Estimated by a model fitted to DFT

At the ML-predicted hybrid DFT (HSE06) level, a Si-on-C antisite neighboring Te incorporated on the Si sublattice in 4H-SiC (P6$_3$mc) (remark: shallow levels aren't counted) shows a (2+/+) thermodynamic transition level above the valence band edge of 2.15 eV.

At the ML-predicted hybrid DFT (HSE06) level, Br incorporated on the O sublattice neighboring Li incorporated on the Hf sublattice in monoclinic HfO$_2$ (remark: shallow levels aren't counted) shows a (0/2-) thermodynamic transition level above the valence band edge of 1.95 eV.

At the ML-hybrid DFT (HSE06) level, Hf incorporated on the Al sublattice neighboring Y incorporated on the Al sublattice in α-Al$_2$O$_3$ (R$\bar{3}$c) (remark: shallow levels aren't counted) shows a (0/-) thermodynamic transition level above the valence band edge of 7.06 eV.